Surrogate-model predictions

| formula | space group | system | functional | stabilization energy of the pair in Be_Hf(-2) + Zr_Hf(0) → Be_Hf–Zr_Hf(-2) [eV] |
|---|---|---|---|---|
| HfO2 | Pca21 | Zr substituting for Hf beside Be in place of one Hf atom | ML-predicted HSE06 | 0.12 |